Approximate values from a learned model for possibly hypothetical materials (not calculations)

Crystal & Symmetry & System & Functional & Result \\
\hline
Ca$_{2}$FePbO$_{4}$ & Pmn2$_{1}$ & absolute temperature 300 K & ML-r2SCAN+U & isotopically pure lattice thermal conductivity 3.9 W/(m K) \\
Na$_{4}$HfTe$_{4}$ & C2/m & absolute temperature 300 K & ML-r2SCAN+rVV10 & isotopically pure lattice thermal conductivity 0.58 W/(m K) \\
La$_{3}$MgTlTe$_{7}$ & P6$_{3}$ & absolute temperature 300 K & ML-r2SCAN & isotopically pure lattice thermal conductivity 0.64 W/(m K) \\
K2Mn3F8 & C2/m & at 300 K & ML-r2SCAN+U & isotopically pure lattice thermal conductivity 2.07 W/(m K) \\
KCaH3 & R-3m & temperature: 300 & ML-r2SCAN & mean lattice thermal conductivity with one isotope of each element at 300 K by the Boltzmann equation in r2SCAN 5.3 W/(m K) \\
AgGeTeO$_{6}$ & C2/c & absolute temperature 300 K & ML-r2SCAN & isotopically pure lattice thermal conductivity 9.8 W/(m K) \\
RbKSn$_{2}$O$_{3}$ & Pna2$_{1}$ & - & ML-r2SCAN & mean lattice thermal conductivity with one isotope of each element at 300 K by the Boltzmann equation in r2SCAN 1.02 W/(m K) \\
ScSb$_{24}$As$_{7}$S$_{48}$ & Cm & - & ML-r2SCAN & mean lattice thermal conductivity with one isotope of each element at 300 K by the Boltzmann equation in r2SCAN 0.79 W/(m K) \\
Ba$_{2}$YScS$_{5}$ & Cmc2$_{1}$ & - & ML-r2SCAN & mean lattice thermal conductivity with one isotope of each element at 300 K by the Boltzmann equation in r2SCAN 2.30 W/(m K) \\
Zn$_{3}$In$_{2}$Se$_{6}$ & Cm & - & ML-r2SCAN & mean lattice thermal conductivity with one isotope of each element at 300 K by the Boltzmann equation in r2SCAN 4.6 W/(m K) \\
Ag$_{2}$LaAlS$_{4}$ & Cc & absolute temperature 300 K & ML-r2SCAN & isotopically pure lattice thermal conductivity 0.55 W/(m K) \\
BeAl$_{2}$GeN$_{4}$ & Pmn2$_{1}$ & temperature: 300 & ML-r2SCAN & mean lattice thermal conductivity with one isotope of each element at 300 K by the Boltzmann equation in r2SCAN 82 W/(m K) \\